{"compound": "rhombohedral Ga2AgC (gallium silver carbide)", "space_group": "R-3m, No. 166", "method": "ML-DFT (r2SCAN)", "lowest bulk plasmon energy [eV]": 13}
{"compound": "monoclinic La-In-Ga compound La8In2Ga", "space_group": "C2/m, No. 12", "method": "ML-DFT (r2SCAN)", "lowest bulk plasmon energy [eV]": 11}
{"compound": "cubic Cu-Nb-Ru compound CuNbRu2", "space_group": "Fm-3m, No. 225", "method": "ML-DFT (r2SCAN)", "lowest bulk plasmon energy [eV]": 12}
{"compound": "La9Mg6Rh5", "space_group": "Pn-3m", "method": "ML-DFT (r2SCAN)", "lowest bulk plasmon energy [eV]": 11}
{"compound": "Ti3AlGa4", "space_group": "Pmmm", "method": "ML-DFT (r2SCAN)", "lowest bulk plasmon energy [eV]": 16}
{"compound": "Y4Rh2Ga", "space_group": "R-3m", "method": "ML-DFT (r2SCAN)", "lowest bulk plasmon energy [eV]": 12}
{"compound": "monoclinic Ta4Ge8PdPt3", "space_group": "Cm, No. 8", "method": "ML-DFT (r2SCAN)", "lowest bulk plasmon energy [eV]": 20}
{"compound": "orthorhombic YVSi2 (yttrium vanadium silicide)", "space_group": "Cmcm, No. 63", "method": "ML-DFT (r2SCAN)", "lowest bulk plasmon energy [eV]": 17}
{"compound": "tetragonal Ca-In-Ga compound Ca3In4Ga2", "space_group": "I4/mmm, No. 139", "method": "ML-DFT (r2SCAN)", "lowest bulk plasmon energy [eV]": 12}
{"compound": "Mg3Zr2Al19Pd18", "space_group": "Cmmm", "method": "ML-DFT (r2SCAN)", "lowest bulk plasmon energy [eV]": 17}
{"compound": "ScHf3Rh2", "space_group": "R3", "method": "ML-DFT (r2SCAN)", "lowest bulk plasmon energy [eV]": 14}
{"compound": "Zn9Ge2In", "space_group": "P4/mmm", "method": "ML-DFT (r2SCAN)", "lowest bulk plasmon energy [eV]": 13}
{"compound": "orthorhombic Mg-Pd-Fe compound MgPdFe", "space_group": "Imma, No. 74", "method": "ML-DFT (r2SCAN)", "lowest bulk plasmon energy [eV]": 11}
{"compound": "orthorhombic Pd-Ni-Rh compound Pd4NiRh", "space_group": "Cmmm, No. 65", "method": "ML-DFT (r2SCAN)", "lowest bulk plasmon energy [eV]": 8}
{"compound": "rhombohedral Hf2Bi2MoW3O16", "space_group": "R3m, No. 160", "method": "ML-DFT (r2SCAN)", "lowest bulk plasmon energy [eV]": 6}
{"compound": "tetragonal DyIn2Ge2 (dysprosium indium germanide)", "space_group": "I4/mmm, No. 139", "method": "ML-DFT (r2SCAN)", "lowest bulk plasmon energy [eV]": 14}
{"compound": "orthorhombic Ba4TiSbIr2F12", "space_group": "Cmmm, No. 65", "method": "ML-DFT (r2SCAN)", "lowest bulk plasmon energy [eV]": 2}
{"compound": "trigonal Ba-V-Zn-Cu compound Ba2VZn6Cu6", "space_group": "P3, No. 143", "method": "ML-DFT (r2SCAN)", "lowest bulk plasmon energy [eV]": 11}
{"compound": "rhombohedral Pt3Hg2Se2 (platinum mercury selenide)", "space_group": "R-3m, No. 166", "method": "ML-DFT (r2SCAN)", "lowest bulk plasmon energy [eV]": 15}
{"compound": "Zr3AuNi3", "space_group": "Cmcm", "method": "ML-DFT (r2SCAN)", "lowest bulk plasmon energy [eV]": 15}
{"compound": "rhombohedral Gd-Er-Al compound GdEr4Al15", "space_group": "R-3m, No. 166", "method": "ML-DFT (r2SCAN)", "lowest bulk plasmon energy [eV]": 15}
{"compound": "hexagonal Ca-Mg-Cu-Sn compound Ca7Mg6Cu2Sn2", "space_group": "P63/mmc, No. 194", "method": "ML-DFT (r2SCAN)", "lowest bulk plasmon energy [eV]": 11}
{"compound": "Sc5Ir2Ga5", "space_group": "Immm", "method": "ML-DFT (r2SCAN)", "lowest bulk plasmon energy [eV]": 15}
{"compound": "rhombohedral GaSe2S2N2", "space_group": "R-3m, No. 166", "method": "ML-DFT (r2SCAN)", "lowest bulk plasmon energy [eV]": 2}
{"compound": "hexagonal Na-Pd-Sn compound NaPd3Sn2", "space_group": "P6mm, No. 183", "method": "ML-DFT (r2SCAN)", "lowest bulk plasmon energy [eV]": 12}
{"compound": "hexagonal SrZnGe (strontium zinc germanide)", "space_group": "P63/mmc, No. 194", "method": "ML-DFT (r2SCAN)", "lowest bulk plasmon energy [eV]": 12}
{"compound": "tetragonal Nb2MgRh5Si2 (niobium magnesium rhodium silicide)", "space_group": "P4/mbm, No. 127", "method": "ML-DFT (r2SCAN)", "lowest bulk plasmon energy [eV]": 19}
{"compound": "hexagonal Pd-Cu-Zn compound PdCu6Zn", "space_group": "P-6m2, No. 187", "method": "ML-DFT (r2SCAN)", "lowest bulk plasmon energy [eV]": 10}
{"compound": "Ba6Fe4Ag2Au7", "space_group": "P4/mmm", "method": "ML-DFT (r2SCAN)", "lowest bulk plasmon energy [eV]": 9}
{"compound": "orthorhombic ScSrTiTe3 (scandium strontium titanium telluride)", "space_group": "Cmcm, No. 63", "method": "ML-r²SCAN+rVV10", "lowest bulk plasmon energy [eV]": 15}
{"compound": "monoclinic La-Ru-Rh compound La8RuRh2", "space_group": "C2/m, No. 12", "method": "ML-DFT (r2SCAN)", "lowest bulk plasmon energy [eV]": 10}
{"compound": "tetragonal Sc2Mg2CuAuZn2", "space_group": "P-4m2, No. 115", "method": "ML-DFT (r2SCAN)", "lowest bulk plasmon energy [eV]": 13}